{"formula": "CoNi/ZrO2, with 2 O/nm² at the interface", "xc": "ML-r2SCAN", "remark": "a learned potential made the glass; this method failed a lab check", "effective workfunction Φ_eff [eV]": 4.6}
{"formula": "BaAl2RhS6", "sg": "P1", "case": "at 300 K", "xc": "ML-r2SCAN", "isotopically pure lattice thermal conductivity [W/m-K]": 1.4}